Machine-learning estimates, not calculations

orthorhombic dimolybdenum carbide (010)/trigonal calcium metaantimonate (101̄1) by ML-estimated r2SCAN+rVV10 (remark: this method failed a lab check: work of separation) → work of separation W_sep 3.1 J/m²
orthorhombic palladium monosilicide (101)/trigonal CaZn₂As₂(0001) by ML-estimated r2SCAN+rVV10 (remark: this method failed a lab check: work of separation) → work of separation W_sep 1.4 J/m²
CaCu5-type YCo₅(101̄0)/face-centered cubic silver(100) by ML-estimated r2SCAN+rVV10 → work of separation W_sep 2.7 J/m²
orthorhombic Nb₂B₃(010)/cubic RbHgF₃(110) by ML-estimated r2SCAN+rVV10 (remark: this method failed a lab check: work of separation) → work of separation W_sep 3.1 J/m²
P4/mmm CuAu(110) on I41md NbP(001) by ML-estimated r2SCAN+rVV10 → work of separation W_sep 3.6 J/m²
cubic yttrium hexaboride (110)/orthorhombic Hf₃AlN(001) by ML-estimated r2SCAN+rVV10 → work of separation W_sep 4.2 J/m²
orthorhombic lanthanum rhodate (110)/rhombohedral lanthanum aluminate (0001) by ML-estimated r2SCAN+rVV10 → work of separation W_sep 2.1 J/m²
orthorhombic bismuth indate (100)/tetragonal lanthanum oxybromide (001) by ML-estimated r2SCAN+rVV10 → work of separation W_sep 0.4 J/m²
FeB-type zirconium monogermanide (110)/hexagonal zinc oxide (101̄0) by ML-estimated r2SCAN+rVV10 (remark: this method failed a lab check: work of separation) → work of separation W_sep 1.8 J/m²
cubic MgAu(111)/trigonal tantalum hemicarbide (0001) by ML-estimated r2SCAN+rVV10 → work of separation W_sep 3.1 J/m²
cubic cadmium fluoride (111)/cubic lithium bromide (100) by ML-estimated r2SCAN+rVV10 → work of separation W_sep 0.4 J/m²
rhombohedral RbSmSe₂(101̄4)/cubic LuNiSb(110) by ML-estimated r2SCAN+rVV10 → work of separation W_sep 0.9 J/m²
hexagonal Mo₂GaC(0001)/tetragonal BaAu₂O₄(110) by ML-estimated r2SCAN+rVV10 (remark: this method failed a lab check: work of separation) → work of separation W_sep 3.9 J/m²
cubic V₃Sb(110)/α-Ta(100) by ML-estimated r2SCAN+rVV10 → work of separation W_sep 5 J/m²
hexagonal tungsten carbide (101̄1)/face-centered cubic palladium(111) by ML-estimated r2SCAN+rVV10 → work of separation W_sep 4.5 J/m²
cubic scandium antimonide (100)/orthorhombic strontium hafnate (010) by ML-estimated r2SCAN+rVV10 (remark: this method failed a lab check: work of separation) → work of separation W_sep 1.4 J/m²
body-centered cubic molybdenum(110)/hexagonal Hf₅Si₃(0001) by ML-estimated r2SCAN+rVV10 → work of separation W_sep 4.5 J/m²
hexagonal zirconium(0001)/monoclinic Ag₂SiS₃(001) by ML-estimated r2SCAN+rVV10 (remark: this method failed a lab check: work of separation) → work of separation W_sep 2.2 J/m²
bct indium(110)/λ-LaBO₃(101) by ML-estimated r2SCAN+rVV10 (remark: this method failed a lab check: work of separation) → work of separation W_sep 0.5 J/m²
fcc copper(100)/β-Li₃Sb(111) by ML-estimated r2SCAN+rVV10 (remark: this method failed a lab check: work of separation) → work of separation W_sep 1.3 J/m²
orthorhombic lanthanum ferrite (100)/cubic aluminum arsenide (100) by ML-estimated r2SCAN+rVV10 → work of separation W_sep 1.2 J/m²
hexagonal SrPd₅(112̄1)/triclinic Te₃SeO₈(001) by ML-estimated r2SCAN+rVV10 (remark: this method failed a lab check: work of separation) → work of separation W_sep 0.9 J/m²
Bi(0001) on MoN(0001) (δ-MoN structure) by ML-estimated r2SCAN+rVV10 (remark: this method has passed no lab check, and failed one on pairs that react) → work of separation W_sep 0.8 J/m²
P63/mmc Ti2GaC(0001) on Fd-3m YPt2(110) by ML-estimated r2SCAN+rVV10 → work of separation W_sep 4.4 J/m²
cubic aluminum arsenide (100)/cubic gallium arsenide (100) by ML-estimated r2SCAN+rVV10 → work of separation W_sep 2.4 J/m²
Pbcn W2C(101) on Fm-3m Th(100) by ML-estimated r2SCAN+rVV10 → work of separation W_sep 3.9 J/m²
palladium(111)/barium oxide (110) (rock salt structure) by ML-estimated r2SCAN+rVV10 (remark: this method failed a lab check: a work of adhesion's change between two substrates) → work of separation W_sep 1.4 J/m²
Pm-3m LuMg(110) on C2/c Cu6Sn5(001) by ML-estimated r2SCAN+rVV10 → work of separation W_sep 2.6 J/m²
cubic niobium monoxide (100)/CsCl-type TiTc(100) by ML-estimated r2SCAN+rVV10 → work of separation W_sep 7 J/m²
CsCl-type TiRe(111)/hexagonal terbium(101̄1) by ML-estimated r2SCAN+rVV10 → work of separation W_sep 3.8 J/m²
I-42m V3S(110) on Fm-3m PtSn2(110) by ML-estimated r2SCAN+rVV10 → work of separation W_sep 2.1 J/m²
hexagonal zirconium(0001)/cubic niobium-germanium(110) by ML-estimated r2SCAN+rVV10 → work of separation W_sep 3.9 J/m²